Approximate values: calculated results with some random noise added.

The approximate r2SCAN result for the upper bound to the energy barrier for migration in three dimensions of diffusion of Hf-site Sc via Hf vacancies in polar orthorhombic HfO₂ (q=-5) (remark: The guest and the vacancy have formal charges of one sign, so they may repel, and be kept together only by the definition; The r2SCAN search in 96 sites also met a path whose top is at only about 2.2 eV) is about 3.92 eV.
At the approximate r2SCAN (Ansatz, relaxing) level, the mean segregation energy ΔE_seg per point defect for a Σ5(210) grain boundary in Cu with C in hole 2 and S for its roomy atom is about -0.4 eV.
For reference, the approximate HSE06 Eb for Fermi level in the middle of the gap (energy released on pairing) for the Mg_Si–F_O center in α-quartz O₂Si is about 4.28 eV.
Next is a (10-12) grain boundary in ruthenium containing a monovacancy at its compressed site, where approximate r2SCAN puts the mean segregation energy ΔE_seg per point defect at -2.07 eV.
Here the migration barrier in the (0 0 1) plane for N migration by the vacancy mechanism in SnO (P4/nmm, tetragonal, on O's site, paired with a vacancy of O, charge -1) (remark: In r2SCAN, at the highest saddle, a mostly filled level lies 0.15 eV above the host's conduction edge, so with that method's gap the defect may not hold this charge there) is given by approximate r2SCAN as 1.83 eV.
Approximate r2SCAN (VASP, on a learned potential's structure, cutoff ev: 450, mesh ang: 32, semicore: True) puts the mean segregation energy ΔE_seg per point defect for a (10-15) ruthenium grain boundary decorated with an interstitial S atom in void 3 and a substitutional C atom on the dilated lattice site at -1.37 eV.
Q: What is the approximate LDA (VASP, on a learned potential's structure, mesh ang: 32) mean segregation energy ΔE_seg per point defect for the (10-12) ruthenium grain boundary containing an interstitial sulfur impurity in cavity 1? A: about -1.4 eV.
[approximate HSE06] The trap depth Ec − Et (2+/0) for the Va_As–Si_Al center in AlAs (remark: Si_Al–v_As can rearrange into a lower defect) is about 1.45 eV.
The entry for the Hf_Si–C_Si center in α-quartz O₂Si (remark: C_Si–Hf_Si(-2) can rearrange into a lower defect; C_Si–Hf_Si(-2) has rearranged away from the named sites; the host may rearrange around C_Si–Hf_Si(-2); C_Si–Hf_Si can rearrange into a lower defect) records the approximate HSE06 metastable trap depth Ec − Et (1-/2-) as 1.31 eV.
